Approximate values from a learned model for possibly hypothetical materials (not simulated directly):

ML-r²SCAN+rVV10 with HSE06 band edges predicts that P21/m PbTi3O7(100) on P21/m HfSe3(001), fit 2 has a valence offset (film less substrate) of -0.19 eV.
ML-r²SCAN+rVV10 with HSE06 band edges gives ZnP2(001) deposited on CaSe(100) a valence offset (film less substrate) of 0.53 eV.
ML-r²SCAN+rVV10 with HSE06 band edges predicts that AlGaAs2(001) [zincblende (100)] deposited on PtGeSe(010) has a valence offset (film less substrate) of 0.18 eV.
ML-r²SCAN+rVV10 with HSE06 band edges gives CaSc2O4(001) deposited on CoAl2O4(110) a valence offset (film less substrate) of -0.97 eV.
ML-r²SCAN+rVV10 with HSE06 band edges predicts that LaFeO3(100) deposited on YPtSb(110) has a valence offset (film less substrate) of -2.88 eV.
ML-r²SCAN+rVV10 with HSE06 band edges predicts that NdScO3(100) deposited on CuInS2(101) (remark: 4f levels left out) has a valence offset (film less substrate) of -2.30 eV.
ML-r²SCAN+rVV10 with HSE06 band edges predicts that SnS2(0001) deposited on Ba2SnO4(001) has a valence offset (film less substrate) of -1.19 eV.
ML-r²SCAN+rVV10 with HSE06 band edges gives LiH(100) deposited on SrTe(100) a valence offset (film less substrate) of -0.84 eV.
ML-r²SCAN+rVV10 with HSE06 band edges predicts that InP(110) deposited on Zn2V2O7(110) has a valence offset (film less substrate) of 2.33 eV.
ML-r²SCAN+rVV10 with HSE06 band edges gives Cc Cu2GeSe3(010) on Fm-3m TbN(100) (remark: 4f levels left out) a valence offset (film less substrate) of 0.27 eV.
ML-r²SCAN+rVV10 with HSE06 band edges gives P-3m1 ZrS2(0001) on P213 RuSi(100) a valence offset (film less substrate) of -0.94 eV.
ML-r²SCAN+rVV10 with HSE06 band edges predicts that La2Si2O7(011) deposited on ScCl3(0001) has a valence offset (film less substrate) of 2.88 eV.
ML-r²SCAN+rVV10 with HSE06 band edges gives YTaO4(001) deposited on SnSe2(0001) a valence offset (film less substrate) of -2.00 eV.
ML-r²SCAN+rVV10 with HSE06 band edges gives SiB3(110) deposited on AgInSe2(101) a valence offset (film less substrate) of -0.18 eV.
ML-r²SCAN+rVV10 with HSE06 band edges predicts that R-3m Sr3P2O8(01-15) on F-43m ZnTe(110) has a valence offset (film less substrate) of -3.23 eV.
ML-r²SCAN+rVV10 with HSE06 band edges predicts that Pnnm RuP2(101) on I-42d CdSnP2(100) has a valence offset (film less substrate) of 0.05 eV.
ML-r²SCAN+rVV10 with HSE06 band edges predicts that CsH(110) deposited on CaO(100) has a valence offset (film less substrate) of 0.71 eV.
ML-r²SCAN+rVV10 with HSE06 band edges gives ZnSe(111)A deposited on BeF2(10-10) a valence offset (film less substrate) of 5.75 eV.
ML-r²SCAN+rVV10 with HSE06 band edges gives P63/mmc MoS2(0001) on Pbcn MgNb2O6(110) a valence offset (film less substrate) of 2.40 eV.
ML-r²SCAN+rVV10 with HSE06 band edges gives monoclinic BiVO4(010) deposited on BeS(110) a valence offset (film less substrate) of -1.45 eV.
ML-r²SCAN+rVV10 with HSE06 band edges gives GaSb(110) deposited on TeO2(100) (P42/mbc), coincidence cell 2 a valence offset (film less substrate) of 2.88 eV.
ML-r²SCAN+rVV10 with HSE06 band edges gives P63/mmc Li3P(0001) on I-42d CuInSe2(101) a valence offset (film less substrate) of 0.33 eV.
ML-r²SCAN+rVV10 with HSE06 band edges predicts that Ba2ZnSb2(011) deposited on Sb2Se3(100) has a valence offset (film less substrate) of 1.07 eV.
ML-r²SCAN+rVV10 with HSE06 band edges gives NaF(100) deposited on Pb2O3(100) a valence offset (film less substrate) of -2.75 eV.